Source of all values: a machine-learned model estimating the named method's output, not calculations or measurements. Some random noise has been added.

The best-site segregation energy (interface minus semiconductor interior) for the RhGe (MnP type)/SiGe(110) interface with the In-on-Si substitution (remark: an idealized interface), according to estimated r2SCAN, is -0.9 eV.
Going by estimated r2SCAN, the dopant segregation energy (positive if the dopant prefers the semiconductor interior to every interface site) for an interstitial S atom placed at the amorphous La2O3-on-Si(001) interface (remark: an idealized interface; a learned potential made the glass) should be about -2.8 eV.
[estimated r2SCAN] The relaxed separation energy per unit area for the Ag(111)/rhenium diboride-type ReB2(11-20) stack with Cl at a coverage of 1/3 ML between the layers (remark: not checked against measurements) is 0.39 J/m2.
The neutral-state binding energy that estimated HSE06 assigns to Pd at a site normally held by Sr as a nearest neighbour of interstitial Li in SrTiO3 is 2.75 eV.
